Machine-learning estimates for real and hypothetical materials:

Calculations on tetragonal NaAgB2O4 (space group P-4m2) with ML-r²SCAN yield a mean lattice thermal conductivity with one isotope of each element at 300 K by the Boltzmann equation in r2SCAN of 8 W/(m K).

With ML-r²SCAN and r²SCAN+rVV10, we obtain for Rb3NaU3S8 (space group R-3m) a static permittivity of 11.

With ML-r²SCAN+rVV10 with HSE06 band edges, we obtain for P63/mmc Sm(0001) on Pnma Ca2Ge(001) (remark: this method failed a lab check; 4f levels left out) an electron barrier of 0.4 eV.

With ML-r²SCAN, we obtain for melt-quenched amorphous S46Sb48Te6 (remark: a learned potential made the glass) a static dielectric constant of 26.

With ML-r²SCAN on a learned potential's paths, we obtain for Be migration by the vacancy mechanism in BeGeN2 (space group Pna21) (charge: 2, path: the easiest) a migration barrier of 2.2 eV.

With ML-r²SCAN+rVV10, we obtain for orthorhombic Sc3InS6 (space group Cmc21) an energy of formation of -1.8 eV per atom.

With ML-r²SCAN+rVV10, we obtain for orthorhombic AlPH4Cl4 (space group Pnma) a hole mass of 6 m_e.

With ML-r²SCAN with HSE06 band edges, we obtain for the MgLa/InGaAs2(110) interface (remark: this method failed a lab check) an electron barrier of -0.1 eV.

With ML-r²SCAN+rVV10 with HSE06 band edges, we obtain for Te(10-10) contacted by YbSi2(11-20) (remark: this method failed a lab check) an electron barrier of 0.3 eV.

Calculations on monoclinic Hf2TiSc4Co5 (space group C2/m) with ML-r²SCAN yield a shear modulus of 49 GPa.

With ML-r²SCAN, we obtain for one manganese and one silicon atom with their lattice sites swapped in tetragonal Mn4Si7 (space group P-4c2) (charge: 0) an energy to exchange two nearby atoms of 3.8 eV.

With ML-HSE, we obtain for LaPdGaGe2 (space group I-4m2) an estimated band gap of 0.0 eV.

With ML-r²SCAN+U, we obtain for HMg12Ni4ReO18 (space group P4/nmm) a shear modulus of 117 GPa.

Calculations on NiCr5S8 (space group P-1) with ML-r²SCAN+rVV10 yield an energy of formation of -1.0 eV per atom.

With ML-r²SCAN+rVV10, we obtain for RbCs2Ag3As2 (space group R-3m) a mean electron mass of 0.3 electron masses.

With ML-HSE06 with spin–orbit coupling, we obtain for a GaP0.1875As0.8125/In0.125Al0.5625Ga0.3125P heterostructure (substrate: GaP(001)) (remark: this method failed a lab check) an electron barrier from the first layer into the second of -0.3 eV.

Calculations on a vacancy on the N sublattice in monoclinic SrSi7N10 (space group Pc) with ML-r²SCAN with HSE06 band edges (remark: further charges may be stable) yield a transition level above valence band (0/-1) of 3.4 eV.

With ML-r²SCAN with HSE06's shift, we obtain for amorphous Ti34Bi31Se24Zr11 oxide (remark: a learned potential made the glass; this method failed a lab check) an estimated Tauc gap of 3.8 eV.

Calculations on monoclinic Ta2TlBiO7 (space group P21/c) with ML-r²SCAN (remark: without LO-TO splitting) yield a top optical phonon of 903 cm⁻¹.

With ML-HSE, we obtain for the (011) surface of C12H19BO4 (space group P-1) (from the bulk band edges) an ionization potential of 5.9 eV.

Calculations on Nb3Si2(110) on top of NbRu(110) with ML-r²SCAN+rVV10 (remark: this method failed a lab check) yield a work of separation of 4.8 J/m².

Calculations on amorphous Si72B15Mg13 oxynitride with 16% N with ML-r²SCAN+rVV10 (remark: a learned potential made the glass) yield a Young's modulus of 83 GPa.

With ML-r²SCAN+rVV10, we obtain for C9H13YO5 (space group Pc) a mean electron mass of 6 electron masses.

Calculations on amorphous Si17Se68Te15 with ML-r²SCAN+rVV10 (remark: a learned potential made the glass) yield a formation energy of -0.2 eV/atom.